Estimated by a model fitted to DFT

Within surrogate HSE06, an Au atom occupying a Si lattice site complexed with an O atom occupying a C lattice site in zinc-blende SiC (remark: shallow levels aren't counted) is found to have a transition level ε(0/−) measured from the VBM of 1.76 eV.
Ni on Al's site next to a vacancy of O in α-Al2O3 [R-3c] was studied in estimated HSE06 (remark: shallow levels aren't counted), where its transition level ε(+/0) measured from the VBM equals 3.88 eV.
A Lu atom occupying a Hf lattice site complexed with a Zr atom occupying a Hf lattice site in ferroelectric orthorhombic HfO2 was studied in ML-HSE06 (remark: shallow levels aren't counted), where its transition level ε(0/−) measured from the VBM equals 0.56 eV.
Cl interstitial migration in ZrO2 [P42/nmc] (tetragonal, q = +3) was studied in surrogate HSE06, where its migration barrier equals 1.68 eV.
Within estimated HSE06, Be interstitial migration in Sc2O3 [Ia-3] (bixbyite, q = +2) is found to have a migration barrier of 1.69 eV.
Within ML-predicted HSE06, diffusion of the Br_Si-V_Si complex in Si [Fd-3m] (diamond-cubic, q = 0) is found to have a migration barrier of 1.88 eV.
Within ML-predicted r2SCAN, Bi interstitial migration in SiO2 [P3221] (α-quartz, q = +1) is found to have a migration barrier of 0.51 eV.
A Hf atom occupying a B lattice site complexed with a Zn atom occupying a B lattice site in BN [F-43m] was studied in ML-HSE06 (remark: shallow levels aren't counted), where its transition level ε(+/0) measured down from the CBM equals 5.25 eV.
Within ML-predicted HSE06, As on Ga's site next to F on Sb's site in zinc-blende GaSb [F-43m] is found to have an association energy for As_Ga (q = 0) + F_Sb (q = 0) ⇌ (As_Ga–F_Sb) (q = 0) (positive = bound) of 1.47 eV.
Within ML-estimated r2SCAN, Pd interstitial migration in In2O3 [Ia-3] (bixbyite, q = 0) is found to have a migration barrier of 0.75 eV.
Within ML-predicted HSE06, Al on a lattice site complexed with an interstitial Na atom in diamond-cubic Ge [Fd-3m] is found to have an association energy for neutral defects (positive = bound) of 1.13 eV.
A C atom occupying an O lattice site complexed with a W atom occupying a Cu lattice site in cuprite (Cu2O) was studied in surrogate HSE06 (remark: shallow levels aren't counted), where its transition level ε(+/0) measured from the VBM equals 0.15 eV.